Predictions of a model fitted to DFT for possibly hypothetical materials (not first-principles results).

* RhAs2 in P2_1/c, substitutional O impurity at the As site: ML-r2SCAN with HSE06 band edges (remark: further charges may be stable) donor level (0/+) above Ev 0.32 eV
* Zn4NaAsP2 in R-3m, antisite P on the Zn sublattice: ML-r2SCAN with HSE06 band edges (remark: further charges may be stable) donor level (0/+) above Ev 0.51 eV
* Ti2GaLiO6 in R3, substitutional W impurity at the O site: ML-DFT-HSE06 (remark: further charges may be stable) donor level (0/+) above Ev 3.92 eV
* Zn2Si2AsP3 in C2, substitutional O impurity at the Si site: ML-DFT-HSE06 (remark: further charges may be stable) donor level (0/+) above Ev 0.69 eV
* Fe15VP64 in C2, antisite P on the Fe sublattice: ML-DFT-r2SCAN (remark: further charges may be stable) donor level (0/+) above Ev 0.93 eV
* Mg5Te4S in P3m1, Pd on Mg's site: ML-DFT-HSE06 (remark: further charges may be stable) donor level (0/+) above Ev 0.16 eV
* FeSe2 in Pnnm, substitutional F impurity at the Se site: ML-DFT-HSE06 (remark: further charges may be stable) donor level (0/+) above Ev 0.25 eV
* CaCN2 in R-3m, substitutional B impurity at the N site: ML-r2SCAN with HSE06 band edges (remark: further charges may be stable) donor level (0/+) above Ev 1.38 eV
* Cd4MgTe5 in R3m, substitutional Al impurity at the Mg site: ML-DFT-HSE06 (remark: further charges may be stable) donor level (0/+) above Ev 1.79 eV
* Zn7MgSe8 in F-43m, substitutional Ti impurity at the Zn site: ML-DD-RSH-CAM (remark: further charges may be stable) donor level (0/+) above Ev 1.98 eV
* AlZnSe2 in I-42d, Se self-interstitial: ML-DD-RSH-CAM (remark: further charges may be stable) donor level (0/+) above Ev 0.67 eV
* V2O9Se2 in P2_1/c, substitutional Cr impurity at the vanadium site: ML-r2SCAN+rVV10 with HSE06 band edges (remark: further charges may be stable) donor level (0/+) above Ev 1.29 eV